formula & symmetry & functional & remark & maximum zone-center phonon frequency (no LO-TO splitting) [1/cm] \\
\hline
CaHfO5Sn & C2/c, No. 15 & ML-DFT-r2SCAN & without LO-TO splitting & 800 \\
Cd2Cu2La2S3Te3 & Cmc21, No. 36 & ML-DFT-r2SCAN & without LO-TO splitting & 289 \\